Surrogate-model predictions

Task: estimate the estimated r2SCAN+rVV10 result for Cmcm TaB(010) on P213 ZrOS(110) (remark: this method failed a lab check: work of separation).
Answer: work of separation W_sep 2.58 J/m^2

Task: estimate the estimated r2SCAN+rVV10 result for a D022 NbGa3(101)/tetragonal MnF2(101) junction (remark: this method failed a lab check: work of separation).
Answer: work of separation W_sep 1.08 J/m^2

Q: What does estimated r2SCAN+rVV10 give for a hexagonal Ti(0001)/hexagonal Ta2AlC(0001) junction?
A: The work of separation W_sep is 5.2 J/m^2.

Q: What does estimated r2SCAN+rVV10 give for an orthorhombic Ca2SnO4(010)/rhombohedral AgScO2(0001) junction?
A: The work of separation W_sep is 2.22 J/m^2.

Q: What does estimated r2SCAN+rVV10 give for an orthorhombic Ir2Si(100)/cubic MgS(100) junction (remark: this method failed a lab check: work of separation)?
A: The work of separation W_sep is 1.53 J/m^2.

Q: What does estimated r2SCAN+rVV10 give for a cubic SiC2N4(100)/trirutile MgTa2O6(100) junction?
A: The work of separation W_sep is 2.12 J/m^2.

Task: estimate the estimated r2SCAN+rVV10 result for I-42d CuAlTe2(110) on Pm-3m CsPbBr3(110).
Answer: work of separation W_sep 0.35 J/m^2

Q: What does estimated r2SCAN+rVV10 give for a cubic RbAu(110)/orthorhombic LaInO3(110) junction?
A: The work of separation W_sep is 0.91 J/m^2.

Q: What does estimated r2SCAN+rVV10 give for Fm-3m Co(111) on P63/mmc Mg(10-11)?
A: The work of separation W_sep is 2.72 J/m^2.

Q: What does estimated r2SCAN+rVV10 give for Pmmn CuTe(001) on Fm-3m LiF(100) (remark: this method failed a lab check: work of separation)?
A: The work of separation W_sep is 0.17 J/m^2.

Q: What does estimated r2SCAN+rVV10 give for a tetragonal Ta5Si3(101)/cubic ScPd3(111) junction?
A: The work of separation W_sep is 3.8 J/m^2.

Q: What does estimated r2SCAN+rVV10 give for Co(0001) bonded to BaO-terminated BaTiO3(001) (remark: this method failed a lab check: a work of adhesion's change between two substrates)?
A: The work of separation W_sep is 0.84 J/m^2.

Task: estimate the estimated r2SCAN+rVV10 result for P63mc CdSe(0001)A on R-3c Al2O3(0001).
Answer: work of separation W_sep 0.61 J/m^2

Task: estimate the estimated r2SCAN+rVV10 result for a cubic NbC(100)/orthorhombic PdSi(111) junction.
Answer: work of separation W_sep 1.66 J/m^2

Q: What does estimated r2SCAN+rVV10 give for Pb(111) bonded to bixbyite-type In2O3(110) (remark: this method failed a lab check: a work of adhesion's change between two substrates)?
A: The work of separation W_sep is 1.08 J/m^2.

Task: estimate the estimated r2SCAN+rVV10 result for Cmcm LaRh(001) on Fm-3m NaCl(100) (remark: this method failed a lab check: work of separation).
Answer: work of separation W_sep 0.43 J/m^2

Q: What does estimated r2SCAN+rVV10 give for Pm-3m HoTl(110) on P63/mmc Ti(0001)?
A: The work of separation W_sep is 2.95 J/m^2.

Task: estimate the estimated r2SCAN+rVV10 result for an orthorhombic ScSi(010)/CsCl-type LiTl(100) junction.
Answer: work of separation W_sep 1.44 J/m^2

Q: What does estimated r2SCAN+rVV10 give for a cubic TiC(100)/orthorhombic Nb2C(100) junction?
A: The work of separation W_sep is 3.33 J/m^2.

Q: What does estimated r2SCAN+rVV10 give for a MAX-phase Ti2GaN(0001)/cubic CoSi(100) junction?
A: The work of separation W_sep is 4.64 J/m^2.

Q: What does estimated r2SCAN+rVV10 give for a hexagonal VB2(10-12)/tetragonal YB4(100) junction?
A: The work of separation W_sep is 2.69 J/m^2.

Q: What does estimated r2SCAN+rVV10 give for a half-Heusler NbFeSb(110)/tetragonal BaCu2O2(001) junction?
A: The work of separation W_sep is 1.92 J/m^2.

Q: What does estimated r2SCAN+rVV10 give for Im-3m Mo(111) on Pnma MgB4(100) (remark: this method failed a lab check: work of separation)?
A: The work of separation W_sep is 3.4 J/m^2.

Q: What does estimated r2SCAN+rVV10 give for Fm-3m ThN(100) on P63/mmc Ti(0001)?
A: The work of separation W_sep is 2.96 J/m^2.

Q: What does estimated r2SCAN+rVV10 give for Fm-3m Pd(100) on Pnma Ni2Si(001)?
A: The work of separation W_sep is 4.3 J/m^2.

Q: What does estimated r2SCAN+rVV10 give for P6/mmm NbB2(10-11) on R-3m RbLuO2(0001) (remark: this method failed a lab check: work of separation)?
A: The work of separation W_sep is 0.5 J/m^2.

Task: estimate the estimated r2SCAN+rVV10 result for P63/mmc Zr3Al3C5(0001) on P63/mmc Hf(0001).
Answer: work of separation W_sep 4.29 J/m^2

Q: What does estimated r2SCAN+rVV10 give for a cubic YB12(110)/orthorhombic CoB(001) junction?
A: The work of separation W_sep is 4.21 J/m^2.

Task: estimate the estimated r2SCAN+rVV10 result for Pmmn Cu3Ge(001) on Fm-3m ScSb(100).
Answer: work of separation W_sep 1.6 J/m^2

Task: estimate the estimated r2SCAN+rVV10 result for a tetragonal PtS(100)/cubic CdS(110) junction.
Answer: work of separation W_sep 1.02 J/m^2

Task: estimate the estimated r2SCAN+rVV10 result for a monoclinic TaSb2(10-1)/cubic LaRh2(100) junction.
Answer: work of separation W_sep 2.56 J/m^2

Q: What does estimated r2SCAN+rVV10 give for I4/m Hf5Te4(110) on Fd-3m LaNi2(100)?
A: The work of separation W_sep is 1.94 J/m^2.